# Learned estimates of DFT results for possibly hypothetical materials (not first-principles results)

Compound	Space group	System	Theory	Remark	Result
GaRuBN	P4/nmm	-	ML-r2SCAN	-	E_f -0.27 eV/atom
Ba₀.₅Pb₀.₅Hf₀.₂₅Ti₀.₇₅O₃/SrZrO₃ heterostructure (substrate: Ba₀.₅Pb₀.₅TiO₃(001))	-	-	an ML model of a dielectric-dependent hybrid + spin-orbit coupling	this method failed a lab check	conduction band offset (SrZrO₃ relative to Ba₀.₅Pb₀.₅Hf₀.₂₅Ti₀.₇₅O₃) 2.03 eV
Ba₂NiMoO₆ (100) surface	Fm-3m	from the bulk band edges	ML-r2SCAN+U	-	ionisation energy 4.35 eV
amorphous 51Y₂O₃·49Ta₂O₅	-	-	ML-r2SCAN+rVV10	a learned potential made the glass	ΔE_form -3.48 eV/atom
Fm-3m Au(111) on Fm-3m Rb2S(110)	-	-	ML-r2SCAN+rVV10 with HSE06 band edges	this method failed a lab check	Schottky barrier Φn 1.31 eV
Bi₆HfF₂₂	P-1	-	ML-G0W0 with spin-orbit coupling	-	estimated band gap 7.56 eV
monolayer WSi2N4 on 1T-TaSe2	-	-	ML-r2SCAN+rVV10 with HSE06 band edges	this method failed a lab check	Schottky barrier Φn 2.01 eV
CsTmW₂O₈ (10-1) surface	P2/c	-	ML-r2SCAN	4f levels left out	ionisation energy 6.99 eV
Sr₂LaSbO₆	R-3	-	ML-r2SCAN	-	mean κ_lat at 300 K with no phonon–isotope scattering (r2SCAN phonon BTE) 1.49 W/m-K
Ni₂MoO₅ (10-1) surface	C2/m	-	ML-r2SCAN	-	ionisation energy 6.30 eV
Cu4Zn	C2/m	(201) surface	ML-r2SCAN	-	surface formation energy 1.53 J/m²
trigonal Nd₂O₂Se(01-11)/trigonal SnS₂(0001) heterointerface	-	-	ML-r2SCAN+rVV10 with HSE06 band edges	4f levels left out	valence band offset (Nd₂O₂Se relative to SnS₂) 1.83 eV
zinc metatitanate (ZnTiO₃)	P2₁/m	-	ML-r2SCAN	-	electron band mass 3.0 mₑ
crystalline Hf3ZrN4 on amorphous ZrO2	-	-	ML-r2SCAN	a learned potential made the glass; this method failed a lab check	effective workfunction Φ_eff 3.46 eV
Sb(BF₄)F₄	Cmcm	-	ML-r2SCAN	-	r2SCAN electronic dielectric constant 1.91
film of hexagonal TaSi₂(10-10) on hexagonal Li₃P(0001)	-	-	ML-r2SCAN+rVV10 with HSE06 band edges	this method failed a lab check	Schottky barrier Φn 0.01 eV
Mg3Ni4Sb2O12	P-1	-	ML-r2SCAN+U	-	hole mass 6.1 mₑ
In₀.₆₂₅Al₀.₃₇₅P/Al₀.₇₅Ga₀.₂₅As₀.₈₇₅P₀.₁₂₅ heterostructure (substrate: AlAs₀.₀₆₂₅P₀.₉₃₇₅(001))	-	-	ML-HSE06 + spin-orbit coupling	this method failed a lab check	valence band offset (In₀.₆₂₅Al₀.₃₇₅P relative to Al₀.₇₅Ga₀.₂₅As₀.₈₇₅P₀.₁₂₅) -0.15 eV
KCoTiS₃ (101) surface	I4₁/a	-	ML-r2SCAN	-	ionisation energy 4.03 eV
Ba₅CaTe₆	C2/m	-	ML-r2SCAN+rVV10	without LO-TO splitting	highest phonon wavenumber at q = 0 (without LO–TO splitting) 141 cm⁻¹
film of tetragonal TaMoN(001) on rhombohedral Tl₂O(0001)	-	-	ML-r2SCAN+rVV10 with HSE06 band edges	this method failed a lab check	Schottky barrier Φn -0.46 eV
bismuth-II	-	isolated Al solute atom	ML-r2SCAN+rVV10	-	heat of solution with respect to the pure elemental solute 0.59 eV
AlGa₂H₉ (10-11) surface	P6₃/mmc	from the bulk band edges	ML-HSE06	-	ionisation energy 7.72 eV
bilayer LuBr3	-	-	ML-r2SCAN+rVV10	this method failed a lab check	work of adhesion (Wad) 0.180 J/m²
Rb₄MgBr₆	R-3c	-	ML-r2SCAN+rVV10	-	hole mass 9.3 mₑ
MgRh₃Al₂	Cmmm	-	ML-r2SCAN	-	plasma energy ħω_p 5.04 eV
EuGe₃(CO₃)₄	Cm	-	ML-r2SCAN	-	E_f -1.56 eV/atom
Si channel with an a-Al₀.₅Ta₀.₅O₁.₇₁N₀.₁₉ dielectric	-	-	ML-r2SCAN with hybrid band edges	a learned potential made the glass; this method failed a lab check	electron injection barrier 0.72 eV
Rb3HgMo2O8	P-3m1	(0001) surface, from the bulk band edges	ML-r2SCAN	-	ionisation energy 5.35 eV
La5Ti15Zn4Pt18	R-3m	-	ML-r2SCAN	-	plasma energy ħω_p 1.88 eV
CoFe₂TeSe₂	Pmmn	-	ML-r2SCAN	-	r2SCAN electronic dielectric constant 11.9
Sr₂Sn	Pnma	Sr-site Li	ML-r2SCAN with HSE06 band edges	further charges may be stable	(0/−1) acceptor level above the valence band 0.00 eV